Predictions of a model fitted to DFT for known or invented materials (not calculations):

At the ML-r²SCAN level, the TiOs/c-BN(110) interface shows an interface energy of 3.51 J/m².
At the ML-r2SCAN+rVV10 level, SrAgSe2 (P63/mmc) shows a predicted band gap of 0.00 eV.
At the ML-r2SCAN+rVV10 level, orthorhombic TaVO5(100)/cubic LaMg(100) (remark: this method failed a lab check) shows a work of separation of 2.96 J/m².
According to ML-r²SCAN, lanthanum-zirconium-molybdenum-iron glass (37 at.% La, 28 at.% Zr, 28 at.% Mo and 7 at.% Fe) (remark: a learned potential made the glass) has a formation energy of 0.21 eV/atom.